# ML estimates for known or invented materials (not simulated directly)

| Compound | Symmetry | Theory | Energy of cohesion [eV per atom] |
|---|---|---|---|
| K8Ag2Se | C2/m | ML-r²SCAN+rVV10 | 1.84 |